All values below are estimates from a machine-learned model of what the named method would give, not calculations or measurements. Some random noise has been added.

What does surrogate HSE06 give for the pair binding strength (energy by which the neutral pair lies below its separate neutral constituents) of interstitial H and O at a site normally held by N in adjacent positions in the β-Si3N4 lattice? 1.4 eV.
The surrogate HSE06 value of the incremental binding energy (separate cluster and interstitial minus the combined complex, all neutral) for the P3V cluster in Ge after capturing B at an interstitial site is 3.93 eV.
In the surrogate HSE06 description of a single Ag interstitial immediately neighbouring As at a site normally held by La in La2O3 (P-3m1) (remark: all defects neutral), the defect-defect binding energy is about 1.8 eV.
Using surrogate r2SCAN, we find that the interfacial segregation energy (energy at the preferred interface site, taking the semiconductor interior as zero) for Si at a site normally held by Ge at the Ge(001) face beneath a layer of V3Si (A15) (remark: an idealized interface) is -0.7 eV.
The surrogate HSE06 data give the complex binding energy (sum of the two neutral formation energies minus that of the neutral pair) for the nearest-neighbour pair of La at a site normally held by Y and a single C atom replacing O in bixbyite Y2O3 as about 0.4 eV.
The neutral-state binding energy obtained with surrogate HSE06 for the Ru_i defect in the first coordination shell of one Mn atom in an interstitial position in HfSiO4 is 0.4 eV.
For the pair binding energy (neutral charge states, negative if unbound) for a complex of a single Fe atom replacing Ge and Zr on the Si sublattice at nearest-neighbour separation in SiGe, ordered as zinc blende (the real alloy is random), the surrogate HSE06 value is about 1.6 eV.
